Estimates for ideal, clean interfaces

With estimated r2SCAN+rVV10, we obtain for BaSiN2(010)/NaTmS2(10-14) a work of interfacial separation of 0.5 J/m2.
Calculations on ZrRh3(110)/bcc W(110) with estimated r2SCAN+rVV10 yield a work of interfacial separation of 5.4 J/m2.